# Properties predicted by machine learning for known or invented materials (not simulated directly)

With ML-HSE, we obtain for a Co_Ga center in ordered Ga0.5Al1.5O3 (space group P-1, no. 2) (remark: further charges may be stable) a transition level above valence band (0/-1) of 2.7 eV.